# Surrogate-model predictions for known or invented materials (not first-principles results)

Q: What does ML-DFT-r2SCAN give for ZnAl2C2 (space group I-42d)?
A: The maximum squared thickness-shear coupling factor is 0 %.

Q: What does ML-DFT-r2SCAN give for Y11Nb3O24 (space group P1)?
A: The maximum squared thickness-shear coupling factor is 5 %.

Task: estimate the ML-r2SCAN+U and HSE06 result for MgZnMnGaO5 (space group C2, No. 5).
Answer: maximum squared thickness-shear coupling factor 1 %

Q: What does ML-DFT-r2SCAN give for Al4Ac6O15 (space group R3, No. 146)?
A: The maximum squared thickness-shear coupling factor is 2 %.

Task: estimate the ML-r2SCAN+rVV10 and r2SCAN result for CuZn2AlS4 (space group I-42m).
Answer: maximum squared thickness-shear coupling factor 1 %

Task: estimate the ML-DFT-r2SCAN result for LuMg2SbO6 (space group R3).
Answer: maximum squared thickness-shear coupling factor 1 %

Task: estimate the ML-r2SCAN+rVV10 and r2SCAN result for LaSbTe3 (space group C2, No. 5).
Answer: maximum squared thickness-shear coupling factor 13 %

Task: estimate the ML-DFT-r2SCAN result for Nb2Co2InP (space group I-42d, No. 122).
Answer: maximum squared thickness-shear coupling factor 4 %

Task: estimate the ML-DFT-r2SCAN result for K3Nb3Al2SiO14 (space group P31m, No. 157).
Answer: maximum squared thickness-shear coupling factor 8 %

Task: estimate the ML-DFT-r2SCAN result for LiSnP (space group P6_3mc, No. 186).
Answer: maximum squared thickness-shear coupling factor 2 %

Q: What does ML-DFT-r2SCAN give for NdScIn2O6 (space group R3, No. 146)?
A: The maximum squared thickness-shear coupling factor is 1 %.

Task: estimate the ML-r2SCAN+rVV10 and r2SCAN result for InSnAsSe (space group P3m1, No. 156).
Answer: maximum squared thickness-shear coupling factor 0 %

Q: What does ML-DFT-r2SCAN give for K3B6H12S4Br (space group Cm)?
A: The maximum squared thickness-shear coupling factor is 3 %.

Task: estimate the ML-DFT-r2SCAN result for MgZn2Se3 (space group Cc).
Answer: maximum squared thickness-shear coupling factor 0 %

Q: What does ML-DFT-r2SCAN give for zirconium(IV) nitride (Zr3N4) (space group I-43d, No. 220)?
A: The maximum squared thickness-shear coupling factor is 2 %.

Q: What does ML-DFT-r2SCAN give for Li8N2Se (space group I41md)?
A: The maximum squared thickness-shear coupling factor is 4 %.